Output of a DFT surrogate for possibly hypothetical materials:

At the ML-r²SCAN with HSE06 band edges level, B at the Si position in Zn2GeSiAs4 in I-4, No. 82 (remark: further charges may be stable) shows a (-/0) acceptor level above the valence band of 0.01 eV. According to ML-r²SCAN, Ti2NiGa2 in Immm, No. 71 has an estimated VBM–CBM gap of 0.00 eV.